## Ti6TaSn (C2/m)
ML-DFT-r2SCAN results
bulk resistivity at room temperature: 156 μΩ-cm

## Na<sub>3</sub>Sc<sub>3</sub>Ni<sub>13</sub>P<sub>9</sub> (C2/m)
ML-DFT-r2SCAN results
bulk resistivity at room temperature: 72 μΩ-cm